Surrogate-model predictions

Within surrogate r²SCAN, Cu migration by the interstitial mechanism in SiC (F-43m) (3C, charge 0) is found to have a migration barrier of 1.5 eV.